ML-r2SCAN+rVV10 predicts that amorphous 71TiO2–29Nb2O5 (mol%) (remark: a learned potential made the glass) has a mass density of 4.21 g/cm3.
ML-r2SCAN meta-GGA gives Mo41Si27Y15Zr17 amorphous alloy (remark: a learned potential made the glass) a mass density of 6.72 g/cm3.
ML-r2SCAN+rVV10 predicts that a-Ga29Se49Te22 (remark: a learned potential made the glass) has a mass density of 4.92 g/cm3.
ML-r2SCAN+rVV10 predicts that amorphous 45SnO2–21.7Al2O3–21.7In2O3–11.6P2O5 (mol%) (remark: a learned potential made the glass) has a mass density of 5.19 g/cm3.
ML-r2SCAN+rVV10 gives amorphous Mg46Sn20Te34 (remark: a learned potential made the glass) a mass density of 4.40 g/cm3.
ML-r2SCAN+rVV10 gives amorphous 73.1SiO2–19.4TiO2–7.5Ta2O5 (mol%) (remark: a learned potential made the glass) a mass density of 3.16 g/cm3.
ML-r2SCAN+rVV10 gives a-Ge29Si42Te29 (remark: a learned potential made the glass) a mass density of 4.38 g/cm3.
ML-r2SCAN+rVV10 predicts that amorphous 72.6Ta2O5–23ZrO2–4.4Ga2O3 (mol%) (remark: a learned potential made the glass) has a mass density of 7.21 g/cm3.
ML-r2SCAN+rVV10 gives amorphous Zn48Ge28W24 oxide (remark: a learned potential made the glass) a mass density of 5.49 g/cm3.
ML-r2SCAN+rVV10 gives amorphous 39.9Al2O3–40.6SiO2–19.6SrO (mol%) (remark: a learned potential made the glass) a mass density of 3.02 g/cm3.
ML-r2SCAN+rVV10 predicts that amorphous Ga53Sb47 oxide (remark: a learned potential made the glass) has a mass density of 5.63 g/cm3.
ML-r2SCAN meta-GGA predicts that Pb30Ta31Mg24Ti15 amorphous alloy (remark: a learned potential made the glass) has a mass density of 9.52 g/cm3.